Rough figures, taken from calculations and perturbed at random.

Going by approximate DFT-HSE06, the barrier to long-range migration in three dimensions for diffusion of interstitial Ta in SiC (silicon carbide) (F-43m, 3C, 1+ charge state) (remark: r2SCAN's barrier changed by -0.30 eV from the smaller supercell to the larger, so it may not be converged in the cell's size; In r2SCAN, at the lowest form, the triplet lies only +0.33 eV from the closed shell before it relaxes, and it has a path only in the smaller cell) should be about 0.95 eV.
For In on Sn's site in rutile SnO2 (P42/mnm), the (0/−) CTL below the CBM expected from approximate DFT-HSE06 is about 2.6 eV.
The table lists the approximate r2SCAN (VASP, relaxed) electron injection barrier shift for Se for Si in the film (site 2, with 4 Ti, 2 Ge and 1 Si as neighbours) at a contact of amorphous Ti0.50(Si,Ge)0.50 on Si0.5Ge0.5, sample 21 as 0.1 eV.
At the approximate DFT-HSE06 level, the E_b (isolated defects minus complex) for neutral defects for the S_Ge–V_Ge center in α-germanium is about 2.23 eV.
For an InOBr/InSe van der Waals heterostructure, the approximate r2SCAN+rVV10 with HSE06 band edges conduction band offset ΔE_c (positive if lower in InSe) is -0.18 eV.
For reference, the approximate dielectric-dependent hybrid+SOC valence band offset ΔE_v (positive if lower in β-Al1.25In0.5Ga0.25O3) for β-Al1.5In0.5O3/β-Al1.25In0.5Ga0.25O3 on β-Ga2O3(001) (remark: this method failed a lab check: barrier for holes) is -0.2 eV.
Method: approximate DFT-HSE06; property: E_b (isolated defects minus complex) for (F_O–Sn_Zn) (q = +1) from F_O (q = +1) + Sn_Zn (q = +1) + e⁻; structure: F on O's site next to Sn on Zn's site in wurtzite ZnO (P63mc); value: 0.94 eV.
Approximate r2SCAN with HSE06 band edges puts the φ_Bn for HfN on β-Ga2O3(010) (remark: this method failed its lab check) at about 0.16 eV.
The (+/0) CTL above the VBM for the Ca_Ga–Zn_Ga center in beta-gallium oxide (C2/m) (remark: the host may rearrange around Ca_Ga–Zn_Ga(+1)), according to approximate DFT-HSE06, is 0.27 eV.
Evaluating the relative energy of an interstitial in bulk germanium (main interface site as zero) for F as an interstitial at the interface of GaAs on Ge(110) (1.46×10¹⁴ per cm²) with approximate DFT-HSE06 gives 0.3 eV.
Here the (2+/+) CTL above the VBM for the O_N–V_N center in wurtzite gallium nitride is given by approximate DFT-HSE06 as 2.67 eV.
This section concerns Au on Si's site next to interstitial H in diamond cubic Si (Fd-3m), whose E_b (isolated defects minus complex) for (Au_Si–H_i) (q = -1) from Au_Si (q = 0) + H_i (q = -1) in approximate DFT-HSE06 is 1.38 eV.
